RbCu(OH)₄ in Fddd was studied in ML-r²SCAN+rVV10, where its formation energy equals -1.1 eV per atom. RbMgCl3 in P63/mmc was studied in ML-r²SCAN+U+rVV10 (remark: without LO-TO splitting), where its highest zone-center phonon frequency equals 380 cm⁻¹. Within ML-HSE06, Ba₂AsO₄ in P2₁/c is found to have an estimated band gap of 4.9 eV. Ga₄₉Ge₂₈Sb₂₃ glass (at.%) was studied in ML-r²SCAN+rVV10 (remark: a learned potential made the glass), where its density equals 5.6 g/cm³. Ni2Ge on diamond(001) was studied in ML-r²SCAN, where its interface energy equals 3.9 J/m². Within ML-r²SCAN, Zr₂Ni₂Cu₅ in C2/m is found to have a formation energy of -0.2 eV per atom. The (0001) surface of TaZr8Rh19 in P3m1 was studied in an ML model of the study of adsorption in HSE06+D4 (starting from r²SCAN's structures), where its adsorption energy of NH3 by HSE06+D4 equals -1.4 eV. CaSi₂ on top of H-terminated diamond (110) was studied in ML-r²SCAN with HSE06 band edges (remark: this method failed a lab check), where its electron barrier equals 4.2 eV.